At the ML-DFT (r2SCAN) level, CaPt9Cu23Ag3 [R3] shows a predicted Eg of 0.00 eV.